formula	space group	system	functional	remark	result
monoclinic BaMgLa2Te4	P2/m, no. 10	-	ML-DFT-HSE06	-	predicted band gap 0.0 eV
(110)-oriented tetragonal Y3Pd4Ir7 surface	P-4, no. 81	-	ML-DFT-r2SCAN	-	E_vac − EF 4.1 eV
a-As9Ge14S50Se18Si9	-	-	ML-r²SCAN+D3	a learned potential made the glass	energy of formation (E_form) -0.3 eV per atom
WSe2 monolayer covered by a-Si0.8B0.2O1.9	-	-	ML-r²SCAN with hybrid band edges	a learned potential made the glass; this method failed a lab check	conduction band step from the semiconductor to the insulator 2.6 eV
tetragonal NbNi12Sb3	P4/mmm, no. 123	-	ML-r²SCAN, quasi-harmonic to first order	-	αV/3 at 300 K (r2SCAN) 12 ppm/°C
cubic Ba2GeTe4	Im-3, no. 204	-	ML-G0W0 with spin-orbit coupling	-	predicted band gap 1.4 eV
(001)-oriented tetragonal CdGa2SnP4 surface	I-4, no. 82	from the bulk band edges	ML-r²SCAN+rVV10	-	ionization energy 5.2 eV
orthorhombic PtF4	Fdd2, no. 43	point defect S_F	ML-r²SCAN with HSE06 band edges	further charges may be stable	trap level Et − Ev (-/0) 3.0 eV
PbZrO3(011) (Pbam) on a Cu2O(111) (Pn-3m) substrate	-	-	ML-r²SCAN+rVV10 with HSE06 band edges	-	valence band step from the substrate to the film -1.4 eV
orthorhombic CeNiRh2H2	Cmmm, no. 65	-	ML-DFT-r2SCAN	-	shear modulus of elasticity 59 GPa
Pu19GeS36	P-3m1	-	ML-DFT-r2SCAN	-	incompressibility 69 GPa
tetragonal Zn2GeTe4	I-4, no. 82	point defect V_Te	ML-DD-RSH-CAM	further charges may be stable	trap level Et − Ev (-/0) 1.0 eV